ML-r²SCAN+rVV10 gives amorphous Ge46Sb25Si16Te13 (remark: a learned potential made the glass) a formation energy per atom of 0.15 eV per atom.

ML-r²SCAN+rVV10 gives amorphous Ba0.54Si0.34Hf0.12O0.58N0.58 (remark: a learned potential made the glass) a formation energy per atom of -2.20 eV per atom.

ML-r2SCAN meta-GGA gives amorphous Fe69Al13B13Si5 (remark: a learned potential made the glass) a formation energy per atom of -0.04 eV per atom.

ML-r2SCAN meta-GGA gives amorphous Fe78Ga14Mo8 (remark: a learned potential made the glass) a formation energy per atom of 0.12 eV per atom.

ML-r²SCAN+rVV10 gives amorphous Al2O3-Nb2O5-SrO (32.3 mol% Al2O3 and 25.2 mol% Nb2O5, balance SrO) (remark: a learned potential made the glass) a formation energy per atom of -3.16 eV per atom.

ML-r²SCAN+rVV10 predicts that amorphous Zn81Al19 oxide (remark: a learned potential made the glass) has a formation energy per atom of -1.91 eV per atom.

ML-r²SCAN+rVV10 gives amorphous Ti0.5Ge0.5O2 (remark: a learned potential made the glass) a formation energy per atom of -2.49 eV per atom.

ML-r²SCAN+rVV10 predicts that amorphous Hf0.67Al0.33O1.55N0.19 (remark: a learned potential made the glass) has a formation energy per atom of -3.34 eV per atom.

ML-r²SCAN+rVV10 gives amorphous W67Si28Bi5 oxide (remark: a learned potential made the glass) a formation energy per atom of -2.37 eV per atom.

ML-r²SCAN+rVV10 gives amorphous La2O3-SiO2 (26.1 mol% SiO2, balance La2O3) (remark: a learned potential made the glass) a formation energy per atom of -3.63 eV per atom.

ML-r²SCAN+rVV10 predicts that amorphous Zn89Zr6Mg5 oxide (remark: a learned potential made the glass) has a formation energy per atom of -1.77 eV per atom.

ML-r²SCAN+rVV10 gives amorphous Se73As13S10Ge4 (remark: a learned potential made the glass) a formation energy per atom of 0.02 eV per atom.

ML-r²SCAN+rVV10 predicts that amorphous Se46Si36Te18 (remark: a learned potential made the glass) has a formation energy per atom of -0.27 eV per atom.

ML-r²SCAN+rVV10 gives amorphous As31In10Te44Se15 (remark: a learned potential made the glass) a formation energy per atom of -0.03 eV per atom.

ML-r²SCAN+rVV10 gives amorphous ZrO2-HfO2-Al2O3-BaO (23.1 mol% HfO2, 9.9 mol% Al2O3 and 9.9 mol% BaO, balance ZrO2) (remark: a learned potential made the glass) a formation energy per atom of -3.59 eV per atom.

ML-r2SCAN meta-GGA predicts that amorphous Ni88La12 (remark: a learned potential made the glass) has a formation energy per atom of -0.02 eV per atom.

ML-r²SCAN+rVV10 predicts that amorphous CaO-doped Y2O3 (23 mol% CaO) (remark: a learned potential made the glass) has a formation energy per atom of -3.69 eV per atom.

ML-r²SCAN+rVV10 predicts that amorphous Si0.91C0.09 (2.368 g/cc) (remark: a learned potential made the glass) has a formation energy per atom of 0.28 eV per atom.

ML-r²SCAN+rVV10 gives amorphous Sn38Ag34Ga28 oxide (remark: a learned potential made the glass) a formation energy per atom of -1.56 eV per atom.

ML-r²SCAN+rVV10 predicts that amorphous Te55Se24Ge21 (remark: a learned potential made the glass) has a formation energy per atom of -0.01 eV per atom.

ML-r²SCAN+rVV10 gives amorphous Zn12Se88 (remark: a learned potential made the glass) a formation energy per atom of -0.06 eV per atom.

ML-r²SCAN+rVV10 gives amorphous SiO2-Al2O3-ZnO-Y2O3 (16.4 mol% ZnO, 13.5 mol% Al2O3 and 3.5 mol% Y2O3, balance SiO2) (remark: a learned potential made the glass) a formation energy per atom of -2.92 eV per atom.

ML-r²SCAN+rVV10 gives amorphous Se62Ti38 (remark: a learned potential made the glass) a formation energy per atom of -1.14 eV per atom.

ML-r²SCAN+rVV10 predicts that amorphous Zn87W10In3 oxide (remark: a learned potential made the glass) has a formation energy per atom of -1.68 eV per atom.

ML-r²SCAN+rVV10 gives amorphous SiO2-Al2O3-Y2O3 (21.8 mol% Al2O3 and 6.4 mol% Y2O3, balance SiO2) (remark: a learned potential made the glass) a formation energy per atom of -3.12 eV per atom.

ML-r²SCAN+rVV10 gives amorphous HfO2/Bi2O3-doped Al2O3 (13.1 mol% HfO2 and 10.3 mol% Bi2O3) (remark: a learned potential made the glass) a formation energy per atom of -3.08 eV per atom.

ML-r²SCAN+rVV10 predicts that amorphous C0.52H0.36Si0.12 (1.887 g/cc) (remark: a learned potential made the glass) has a formation energy per atom of 0.21 eV per atom.

ML-r²SCAN+rVV10 gives amorphous Si45Mg35P20 oxide (remark: a learned potential made the glass) a formation energy per atom of -2.87 eV per atom.

ML-r²SCAN+rVV10 predicts that amorphous Si0.61B0.39O1.14N0.44 (remark: a learned potential made the glass) has a formation energy per atom of -2.22 eV per atom.

ML-r²SCAN+rVV10 predicts that amorphous Al0.88Zr0.12O0.76N0.53 (remark: a learned potential made the glass) has a formation energy per atom of -2.44 eV per atom.

ML-r²SCAN+rVV10 gives amorphous Y57Ni25Zr18 oxide (remark: a learned potential made the glass) a formation energy per atom of -3.42 eV per atom.

ML-r²SCAN+rVV10 predicts that amorphous Ta68Se16Al9Ag7 (remark: a learned potential made the glass) has a formation energy per atom of -0.11 eV per atom.